Estimates, from a fitted model

Columns: ML-estimated total thermal conductivity [W/m·K]; ML-estimated highest optical phonon frequency [cm⁻¹]; ML-estimated bulk modulus [GPa]; ML-estimated volume per atom [Å³]; ML-estimated formation enthalpy [eV/atom]
Mg3Si3B2O12 [#230], 4.06, 1300, 154, 9.40, -3.1
Sc2PRh, 6.8, 370, 128, 17.31, -1.2
Tm3YB3GaO12, 3.15, 1200, 171, 11.05, -3.3
Ir0.3Ru0.7, 89, 240, 323, 13.69, -0.01
In8S2.8Te12.2, 0.65, 280, 25.1, 31.9, -0.38
Sm3Al5O12, 8.3, 860, 181, 11.13, -3.6
Cs6Ce2GdAsF20, 1.06, 560, 28.2, 20.0, -3.5
KSrSb [#189], 1.35, 150, 26.3, 37.0, -0.9
Ce3Be2As6, 2.37, 450, 84, 21.1, -1.0
Ta2VCoGeC, 8.0, 620, 232, 13.29, -0.48
CrS2, 13.2, 420, 59, 16.58, -0.76
CaFe4As2, 4.10, 300, 86, 15.09, -0.39
Li2LuAlF8, 3.27, 630, 84, 11.18, -3.9
KY(CrO4)2, 3.59, 960, 59, 14.67, -2.3
Tm4Si3O12, 4.50, 1000, 149, 12.50, -3.7
SrZnGe [#194], 2.73, 220, 51, 24.7, -0.53
Ca0.99Mg0.01CO3, 2.31, 1500, 71, 11.76, -2.5
Ba9CeMg17Si14, 1.83, 310, 44.7, 25.6, -0.42
Pb0.86Sn0.14S, 0.84, 150, 48.2, 25.9, -0.49
AuI3, 0.71, 180, 13.0, 37.5, -0.06
CoSb0.56As0.44, 16.5, 310, 138, 15.29, -0.25
CuCr1.45Sn0.55S4, 1.42, 390, 84, 17.98, -0.72
SMgBi [#129], 3.11, 300, 40.5, 25.4, -0.9
ZrAsSe3, 2.11, 300, 33.2, 24.8, -1.0